Provenance: each value below was estimated by a machine-learned model emulating the named method, and none was calculated or measured. Some random noise has been added.

Property: segregation energy (best interface site versus semiconductor bulk, negative values favour pile-up); system: the Zr5Ge3/SiGe(110) heterointerface hosting the Hf_i defect (remark: an idealized interface); ML-r2SCAN value: -2.8 eV.
For reference, the ML-HSE06 neutral-interstitial binding energy for one Zn atom in an interstitial position held at the dopant-decorated vacancy As4V in Ge is 3.4 eV.
The table lists the ML-r2SCAN relaxed separation energy per unit area for a film of Sn(100) on ζ-Fe2N-type W2C(111) with 3.1 S atoms per square nanometre at the interface (remark: not checked against measurements) as 1.05 J/m².
Q: What is the ML-HSE06 binding energy (drop in energy from two distant neutral defects to one neutral pair) for the nearest-neighbour configuration of N on the Ge sublattice and B occupying one Si site in SiGe, ordered as zinc blende (the real alloy is random)? A: about 1.55 eV.
Estimated segregation energy (negative when the best interface site is more stable than a site inside the semiconductor) for a single Bi atom replacing Si at the buried interface of Gd5Si3-covered Si(111) (remark: an idealized interface) (ML-r2SCAN): -2.28 eV.
